| Formula | Functional | Remark | Threshold-voltage change (ΔVTH) [V] |
|---|---|---|---|
| amorphous SiO2/HfO2 interface with 10.9×10¹⁴ cerium atoms per cm² added as an oxide layer | ML-DFT-r2SCAN | a learned potential made the glass; this method failed a lab check; the HfO2 is largely crystalline | -0.486 |